La3YO6 [Ia-3] | ML-DFT-r2SCAN | shear modulus 45.4 GPa